{"compound": "Sn2O7S", "space_group": "Pmn21, orthorhombic", "method": "ML-r2SCAN+rVV10 and r2SCAN", "conduction-band polaron mass [m_e]": 0.72}
{"compound": "InGaNiAl", "space_group": "Pmmm, orthorhombic", "method": "ML-r2SCAN meta-GGA", "−ε′/ε″ (633 nm)": 0.26}
{"compound": "WTaHf", "space_group": "Imma, orthorhombic", "method": "ML-r2SCAN meta-GGA", "ρ_0λ product [×10⁻¹⁶ Ω m²]": 9.5}
{"compound": "AgAlSiO4", "space_group": "I-4", "method": "ML-r2SCAN meta-GGA", "phonon cutoff frequency [cm⁻¹]": 1074}
{"compound": "Mg2MnSe3", "space_group": "Imm2", "method": "ML-r2SCAN + spin-orbit coupling", "r2SCAN band gap with spin-orbit coupling [eV]": 2.82}
{"compound": "In4Mg3Ge2", "space_group": "P-62m, hexagonal", "method": "ML-r2SCAN meta-GGA", "L* (CIELAB colour)": 88.7}
{"compound": "AlReSi", "space_group": "P2221, orthorhombic", "system": "at 300 K", "method": "ML-r2SCAN meta-GGA", "phonon frequency below which 50% of the heat is carried [cm⁻¹]": 77.3}
{"compound": "UMnBa3Se6", "space_group": "R-3c, rhombohedral", "system": "at 300 K", "method": "ML-r2SCAN+rVV10", "median τ of heat-carrying phonons [ps]": 10.8}
{"compound": "cubic InKRb2F6", "method": "ML-r2SCAN shifted to the HSE06 gap", "refractive index n (λ = 589 nm)": 1.42}
{"compound": "Ca3MgGe5O14", "space_group": "Pm", "method": "ML-r2SCAN meta-GGA", "average LO phonon energy [meV]": 62.6}
{"compound": "InTaGe3O10", "space_group": "Amm2, orthorhombic", "method": "ML-r2SCAN meta-GGA", "longitudinal sound velocity v_L [km s⁻¹]": 6.83}
{"compound": "Mn8SnAl3", "space_group": "P3m1, trigonal", "method": "ML-r2SCAN meta-GGA", "C44 [GPa]": 56.4}
{"compound": "Hg6Ca11Sb12", "space_group": "C2/m, monoclinic", "method": "ML-r2SCAN+rVV10 shifted to the HSE06 gap", "ideal PCE at 0.5 μm absorber thickness (direct transitions only) [%]": 14.5}
{"compound": "V4GaAsP2", "space_group": "P-6m2", "method": "ML-r2SCAN meta-GGA", "reflectance at a wavelength of 550 nm [%]": 49.9}
{"compound": "In12Cu2NiRu5Pt10", "space_group": "P-3m1", "method": "ML-r2SCAN meta-GGA", "λ at the reflectance dip [nm]": 461}
{"compound": "Y3Ga4Re3Pd6", "space_group": "I-4", "method": "ML-r2SCAN meta-GGA", "modulus of elasticity [GPa]": 131}
{"compound": "Ca4Ba2N3I3", "space_group": "P1, triclinic", "method": "ML-r2SCAN+rVV10", "energy separation to the next conduction band [eV]": 0.34}
{"compound": "IrRhSr2Ge4", "space_group": "P212121, orthorhombic", "method": "ML-r2SCAN meta-GGA", "bulk modulus divided by modulus of rigidity": 2.25}
{"compound": "ZnAl2Te3Se10", "space_group": "Pnma, orthorhombic", "method": "ML-r2SCAN shifted to the HSE06 gap", "predicted offset of the absorption onset above the band gap [eV]": 0.154}
{"compound": "ZnMn4Ge3", "space_group": "Pm, monoclinic", "method": "ML-r2SCAN meta-GGA", "ΔE_f with SOC [eV atom⁻¹]": -0.07}
{"compound": "ScAgAu2", "space_group": "I-4m2, tetragonal", "method": "ML-r2SCAN meta-GGA", "incompressibility K [GPa]": 122}
{"compound": "Y3Ru2Ga", "space_group": "P4/mmm", "method": "ML-r2SCAN meta-GGA", "largest principal value of ω_p [eV]": 5.38}
{"compound": "Ba3Sc4Al2", "space_group": "C2/m", "method": "ML-r2SCAN meta-GGA", "minimum unscreened plasma energy over polarizations [eV]": 1.09}
{"compound": "HgZnNaRbSe3", "space_group": "Fdd2, orthorhombic", "method": "ML-r2SCAN+rVV10", "longitudinal sound velocity v_L [km s⁻¹]": 2.86}